Estimated by a model fitted to DFT

Crystal & Functional & W$_{sep}$ [J m⁻²] \\
\hline
Pm-3n V3Ge(110) on Fd-3m LaRh2(110) & ML-r2SCAN+rVV10 & 4.74 \\